Machine-learning estimates, not calculations

estimated r²SCAN+rVV10 run on cubic SrPd2(100)/B2 VTc(110) finished: work of separation = 3.06 J/m²
estimated r²SCAN+rVV10 run on body-centered tetragonal In(001)/cubic NbO(100) finished: work of separation = 2.36 J/m²
estimated r²SCAN+rVV10 run on hexagonal NbSe2(0001)/tetragonal Cr5B3(101) finished: work of separation = 2.06 J/m²
estimated r²SCAN+rVV10 run on P21/m TaSe3(001) on F-43m TiNiSn(110) (remark: this method failed a lab check: work of separation) finished: work of separation = 1.65 J/m²
estimated r²SCAN+rVV10 run on Cmcm YSi(010) on Ibam V6Si5(011) finished: work of separation = 2.53 J/m²
estimated r²SCAN+rVV10 run on P63/mmc Zn(0001) on P4/mbm RbAlF4(100) (remark: this method failed a lab check: work of separation) finished: work of separation = 0.31 J/m²
estimated r²SCAN+rVV10 run on Pt3Sn(111)/ζ-Fe2N-type Mo2C(101) stack (remark: this method has passed no lab check, and failed one on pairs that react) finished: work of separation = 3.58 J/m²
estimated r²SCAN+rVV10 run on Im-3m Li(100) on P6222 NbSi2(10-10) finished: work of separation = 2.13 J/m²
estimated r²SCAN+rVV10 run on tetragonal Ti5Te4(110)/bcc Ra(110) finished: work of separation = 0.79 J/m²
estimated r²SCAN+rVV10 run on SiO2(001) (I-42d)/anti-Ruddlesden–Popper Ca4Bi2O(001) finished: work of separation = 2.06 J/m²
estimated r²SCAN+rVV10 run on CsCl-type TmTl(100)/orthorhombic Ti6Ge5(010) finished: work of separation = 2.8 J/m²
estimated r²SCAN+rVV10 run on orthorhombic PtSi(100)/cubic MgAu(111) finished: work of separation = 2.36 J/m²